Estimated by a model fitted to DFT

1. cubic TiIr3(111)/tetragonal YSi2(001): ML-estimated r2SCAN+rVV10 W_sep 4.1 J/m^2
2. cubic ThN(100)/orthorhombic Ru2Si(001): ML-estimated r2SCAN+rVV10 W_sep 2.9 J/m^2
3. cubic LaSn3(100)/cubic HoTl(110): ML-estimated r2SCAN+rVV10 W_sep 1.7 J/m^2
4. hexagonal Ti2AlC(0001)/hexagonal Be(10-10): ML-estimated r2SCAN+rVV10 W_sep 4.3 J/m^2
5. Al(111)/AlPO4(10−12): ML-estimated r2SCAN+rVV10 (remark: this method failed a lab check: a work of adhesion's change between two substrates) W_sep 0.8 J/m^2
6. Pm-3m ScPt3(100) on I-42d ZnGeP2(100): ML-estimated r2SCAN+rVV10 (remark: this method failed a lab check: work of separation) W_sep 3 J/m^2
7. 1T'-MoTe2(001)/hexagonal Dy(0001): ML-estimated r2SCAN+rVV10 W_sep 1.9 J/m^2
8. P63/mmc Zr(10-10) on I4/mcm Hf2Ge(101): ML-estimated r2SCAN+rVV10 W_sep 3.7 J/m^2
9. rhombohedral NaInSe2(10-14)/orthorhombic SrSnO3(010): ML-estimated r2SCAN+rVV10 W_sep 1.3 J/m^2
10. cubic ScS(100)/cubic HfB12(111): ML-estimated r2SCAN+rVV10 W_sep 3.2 J/m^2
11. P4/nmm SrHCl(001) on P-3m1 MgBe2N2(10-11): ML-estimated r2SCAN+rVV10 W_sep 0.2 J/m^2
12. cubic VN(100)/cubic AgCl(100): ML-estimated r2SCAN+rVV10 (remark: this method failed a lab check: work of separation) W_sep 0.7 J/m^2
13. P4/nmm ZrSiSe(001) on Pnma SrRuO3(010): ML-estimated r2SCAN+rVV10 W_sep 0.8 J/m^2
14. hexagonal Zr(0001)/cubic Li2Te(111): ML-estimated r2SCAN+rVV10 (remark: this method failed a lab check: work of separation) W_sep 0.9 J/m^2
15. fcc Pt(110)/fluorite-type HgF2(111): ML-estimated r2SCAN+rVV10 (remark: this method failed a lab check: work of separation) W_sep 1.4 J/m^2
16. cubic YbHg(100)/cubic ZrMo2(110): ML-estimated r2SCAN+rVV10 W_sep 2.8 J/m^2